| Crystal | Method | Remark | ΔE_form [eV per atom] |
|---|---|---|---|
| a-Si0.67Nb0.26Hf0.07O2.13 | ML-r²SCAN+rVV10 | a learned potential made the glass | -2.98 |
| a-Ti0.57Nb0.35W0.08O2.255 | ML-r²SCAN+rVV10 | a learned potential made the glass | -3.02 |
| a-Al0.49Si0.3Hf0.12Zn0.09O1.665 | ML-r²SCAN+rVV10 | a learned potential made the glass | -3.08 |
| a-Nb0.78Ta0.22O2.5 | ML-r²SCAN+rVV10 | a learned potential made the glass | -2.88 |
| a-Ta0.34Ge0.26Hf0.23Ti0.17O2.17 | ML-r²SCAN+rVV10 | a learned potential made the glass | -2.88 |
| a-Ge0.27As0.56Se0.17 | ML-r²SCAN+rVV10 | a learned potential made the glass | 0.03 |
| a-Ta0.83Ti0.13Hf0.04O2.415 | ML-r²SCAN+rVV10 | a learned potential made the glass | -3.08 |
| a-Ge0.44Si0.36S0.2 | ML-r²SCAN+rVV10 | a learned potential made the glass | -0.01 |
| a-WLaOxNy (W:La = 64:36, O:N = 87:13) | ML-r²SCAN+rVV10 | a learned potential made the glass | -2.60 |
| a-Ta0.51Zr0.31Al0.1Si0.08O2.205 | ML-r²SCAN+rVV10 | a learned potential made the glass | -3.21 |
| amorphous Si45Sn39Al16 oxide | ML-r²SCAN+rVV10 | a learned potential made the glass | -2.45 |
| a-Ga0.56Ge0.28W0.16O1.88 | ML-r²SCAN+rVV10 | a learned potential made the glass | -1.94 |
| a-AlCaOxNy (Al:Ca = 82:18, O:N = 82:18) | ML-r²SCAN+rVV10 | a learned potential made the glass | -2.88 |
| amorphous Ba74H26 oxide | ML-r²SCAN+rVV10 | a learned potential made the glass | -2.60 |
| a-Si0.68C0.21O0.11 (2.358 g/cm3) | ML-r²SCAN+rVV10 | a learned potential made the glass | -0.18 |
| a-Si0.59N0.37O0.04 (2.637 g/cm3) | ML-r²SCAN+rVV10 | a learned potential made the glass | -0.74 |
| amorphous Si46K29P25 oxide | ML-r²SCAN+rVV10 | a learned potential made the glass | -2.69 |
| Ta0.62B0.24P0.14 amorphous alloy | ML-DFT (r2SCAN) | a learned potential made the glass | -0.37 |
| a-B0.74Al0.22Hf0.04O1.52 | ML-r²SCAN+rVV10 | a learned potential made the glass | -2.72 |
| a-Li0.24Si0.48B0.21O0.07 (2.380 g/cm3) | ML-r²SCAN+rVV10 | a learned potential made the glass | -0.22 |
| amorphous As19Sb4Te45Se32 | ML-r²SCAN+rVV10 | a learned potential made the glass | 0.05 |
| Cu0.72Bi0.28 amorphous alloy | ML-DFT (r2SCAN) | a learned potential made the glass | 0.20 |
| amorphous Mg50Nb37Zn13 oxide | ML-r²SCAN+rVV10 | a learned potential made the glass | -2.80 |
| a-BSiYOxNy (B:Si:Y = 37:32:31, O:N = 46:54) | ML-r²SCAN+rVV10 | a learned potential made the glass | -2.10 |